compound, symmetry, functional, ρ_0 × λ [×10⁻¹⁶ Ω m²]
Ho₄Sb₃, "I4̄3d, cubic", ML-r2SCAN+rVV10, 24.4
Dy₄Ti₂InCuAg, "P1, triclinic", ML-r2SCAN, 41.1
La4RhGa3, Pmm2, ML-r2SCAN, 24.5
La₄YTe₅, "I4/mmm, tetragonal", ML-r2SCAN+rVV10, 16.6
La4Al10Cu2SiP2, P-3m1, ML-r2SCAN, 30.2
YPt₈Ag₂, "C2/m, monoclinic", ML-r2SCAN, 16.5
HoZr₃Ir₂, "Fd3̄m, cubic", ML-r2SCAN, 23.8
NiRh₆Sn₅, "Cmmm, orthorhombic", ML-r2SCAN, 23.5
CrMoSe₄, "P2/m, monoclinic", ML-r2SCAN+rVV10, 49.9
BaY₃Pd, "Pm3̄m, cubic", ML-r2SCAN, 28.7
Sc₆PtGa₂, "Immm, orthorhombic", ML-r2SCAN, 42.0
Ca₁₂Zn₃₆InCu₇, "Immm, orthorhombic", ML-r2SCAN, 16.5
La₃Pd₂Ti₄, "C2/m, monoclinic", ML-r2SCAN, 25.8
Ca₆V₆Si₆Mo₂Pt₃, "P6₃mc, hexagonal", ML-r2SCAN, 42.1
Ca₃MnGe₄Rh₁₀, "C2, monoclinic", ML-r2SCAN, 24.6
TeAl5, P-3m1, ML-r2SCAN, 10.8
SrMg₂Nb₄, "I4/mmm, tetragonal", ML-r2SCAN, 14.6
Mn₂Ni₃V, "P3̄m1, trigonal", ML-r2SCAN, 14.9
La₄ZrAl₂Zn₁₈Cu, "R3̄m, rhombohedral", ML-r2SCAN, 23.8
Lu₃ZnC, "Pm3̄m, cubic", ML-r2SCAN, 23.3
Ti₂MoGe₂, "P4/mbm, tetragonal", ML-r2SCAN, 29.5
Ni₂Te₄Br, "C2/m, monoclinic", ML-r2SCAN+rVV10, 25.2
Mg₂Te₁₂Pd₃Ru, "P3̄1m, trigonal", ML-r2SCAN+rVV10, 25.6
HfCoNiBi₂B, "R3̄m, rhombohedral", ML-r2SCAN+rVV10, 23.5